Machine-learning estimates for materials that may not exist (not calculations)

When tetragonal TiH$_2$(101) on hexagonal CdSe(11-20) is calculated with ML-r2SCAN+rVV10 with HSE06 band edges (remark: this method failed a lab check), the electron barrier is -0.26 eV.